Estimates for ideal, clean interfaces

{"compound": "cubic Ir(111)/rhombohedral CaCN2(01-12) stack", "method": "ML-predicted r²SCAN+rVV10", "remark": "this method failed a lab check: work of separation", "W_sep [J/m2]": 1.1}